1. Li2AcReN4 (lithium actinium rhenium nitride) (Pmn2_1), N on the Re site: ML-HSE06 hybrid DFT (remark: further charges may be stable) donor level (+1/0) above E_v 1.62 eV
2. monolayer ZrSe2 on W(110): ML-r2SCAN+rVV10 with HSE06 band edges (remark: this method failed a lab check) n-type barrier height 0.37 eV
3. Fr2CsNdBr6 (francium cesium neodymium bromide) (Fm-3m): ML-r2SCAN+rVV10 conduction-band effective mass 1.21 mₑ
4. InP/InAlAs (In fraction 0.75) heterojunction, coherently strained to (001)-oriented InAs: ML-HSE06 + spin-orbit coupling (remark: this method failed a lab check) CBO (In0.75Al0.25As relative to InP) -0.14 eV
5. Ba2CuTeO6 (Cmc2_1): ML-r2SCAN+U conduction-band effective mass 4.8 mₑ
6. Si (110)–CuZn interface, with interfacial N: ML-r2SCAN meta-GGA interfacial energy per unit area (γ_int) 0.71 J m-2
7. Pm-3m CsBr(100) on I-4 ZnGa2Te4(001): ML-r2SCAN+rVV10 (remark: this method failed a lab check) work of separation (WoS) 0.42 J m-2
8. Mg4ZnGa5 (P4/mmm), (111) surface: ML-RPBE RPBE-calculated oxygen adsorption energy ΔE_O* -0.83 eV
9. C7H5Br2O2Re (P2_1): ML-r2SCAN+rVV10 heat of formation -0.23 eV/atom
10. SrZn2O3 (strontium zinc oxide) (Immm), Ho substituting for Sr: ML-r2SCAN with HSE06 band edges (remark: further charges may be stable; 4f levels left out) donor level (+1/0) above E_v 2.99 eV
11. GaP (001)–ZrNi interface: ML-r2SCAN with HSE06 band edges (remark: this method failed a lab check) n-type barrier height 1.02 eV
12. AcFeSn (P-62m): ML-r2SCAN meta-GGA modulus of rigidity 31.7 GPa
13. K0.5Ag0.5NbO3/KTaO3 heterojunction, coherently strained to (001)-oriented AgNbO3: an ML model of a dielectric-dependent hybrid + spin-orbit coupling (remark: this method failed a lab check) VBO (K0.5Ag0.5NbO3 relative to KTaO3) 0.60 eV
14. Pb11CdSn4Te16 (lead cadmium tin telluride) (Cm): ML-HSEsol estimated E_gap 0.49 eV
15. KUBS4 (P2_1/m): ML-HSE06 hybrid DFT heat of formation -1.33 eV/atom
16. C8H15Sc3S (P-1): ML-r2SCAN+rVV10 hole mass 5.6 mₑ
17. Mg2Zr7O16 (R-3), Mg migration by the vacancy mechanism, charge: 2, path: the easiest: ML-r2SCAN on a learned potential's paths diffusion barrier 1.45 eV
18. Sc2WO6 (P212121): ML-r2SCAN meta-GGA modulus of rigidity 74 GPa
19. Cu2MgHfO4 (P2/m): ML-HSE06 hybrid DFT estimated E_gap 3.40 eV
20. Pnma Co2Si(001) on Fm-3m Na2S(111), fit 2: ML-r2SCAN+rVV10 (remark: this method failed a lab check) work of separation (WoS) 0.67 J m-2
21. CuNiSi2N4 (I-4): ML-r2SCAN meta-GGA bulk modulus B_0 222 GPa
22. AlGaN2 (10-10)–Ti2AlC interface: ML-r2SCAN meta-GGA interfacial energy per unit area (γ_int) -1.28 J m-2
23. CdTe (001)–Er2Pt interface: ML-r2SCAN meta-GGA interfacial energy per unit area (γ_int) -0.62 J m-2
24. Ni3Tc on amorphous HfO2 with 7 O/nm² between them: ML-r2SCAN meta-GGA (remark: a learned potential made the glass) work of separation W_sep without relaxation 2.60 J m-2